ML estimates for known or invented materials:

ML-r²SCAN run on O3 Sn1 (space group P-421m), (100)-oriented surface finished: Ead of F using r²SCAN = 1.0 eV